A fitted model's guesses for known or invented materials

tetragonal BaP2Sn (I-42d) | ML-DFT-r2SCAN | electron band mass: 0.5 m_e
CsReO2Cl4 (P-421m) | ML-DFT-HSE06 | predicted band gap Eg: 3.0 eV
GaTe monolayer supported on Ru(10-11) | ML-r2SCAN+rVV10 with HSE06 band edges (remark: this method failed a lab check) | n-type barrier height: 0.8 eV
monoclinic Ba3Br13Fr4Rb3 (C2/m) | ML-r2SCAN+rVV10 | effective hole mass: 7 m_e